ordered Zn3Mo0.5W0.5N4 (P4/nnc), boron replacing nitrogen
functional: ML-r2SCAN with HSE06 band edges
remark: further charges may be stable
E(+1/0) - E_VBM: 1.21 eV

Fe(110) on SrHfO3(001) (orthorhombic perovskite structure)
functional: ML-r2SCAN+rVV10 with HSE06 band edges
n-type SBH: 1.64 eV

Ir1 La3 Rh1 V3 (Pm-3)
functional: ML-r2SCAN
ħω_p: 2.14 eV

Ba1 S2 Sn2 (P-3m1)
functional: ML-r2SCAN
resistivity ρ at 300 K: 58 micro-ohm cm

amorphous Hf–Ni–Ti (60 at.% Hf, 27 at.% Ni and 13 at.% Ti)
functional: ML-r2SCAN
remark: a learned potential made the glass; the modulus is about 15% above a fully relaxed glass's
E-modulus: 89 GPa

Ca2 N2 Zn1 (I4/mmm), lithium replacing calcium, under the most favorable growth conditions for the defect
functional: ML-r2SCAN with HSE06 band edges
remark: further charges may be stable
defect formation energy at mid-gap: 1.69 eV

amorphous GeBaBiTiOx (Ge:Ba:Bi:Ti = 75:14:7:4)
functional: ML-r2SCAN+rVV10
remark: a learned potential made the glass
formation energy per atom (E_form): -1.96 eV per atom

Cu2 In4 O7 (C2/m)
functional: ML-r2SCAN+U
modulus of rigidity (G): 40.9 GPa

ordered RbBr0.5Cl2.5 (R-3m), (20-25) face
functional: ML-r2SCAN+rVV10
specific surface energy: 0.21 J/m2

Cs2 O3 Te2 (Pnma)
functional: ML-r2SCAN
ε_∞ (r2SCAN): 3.25

C13H14ClNO7S (P-1)
functional: ML-r2SCAN+rVV10
predicted energy band gap: 2.80 eV

Ti-doped Co at 900 K
functional: ML-r2SCAN
free energy of grain boundary segregation: -0.34 eV

ordered Hf0.5Ti0.5O2 (Pca21), nitrogen replacing oxygen
functional: ML-r2SCAN with HSE06 band edges
remark: further charges may be stable
acceptor ionization energy (0/-1): 1.92 eV

Ag1 Sn1 Te3 Y1 (P21/m), (100) face, from the bulk band edges
functional: ML-r2SCAN+rVV10
ionization potential: 4.70 eV

amorphous B57Zr43 oxynitride with 42% N
functional: ML-r2SCAN with HSE06's shift
remark: a learned potential made the glass; this method failed a lab check
predicted optical gap E_opt from Tauc extrapolation: 3.67 eV

VTe2 contact to monolayer BiOBr
functional: ML-r2SCAN+rVV10
rigid work of separation: 0.23 J/m2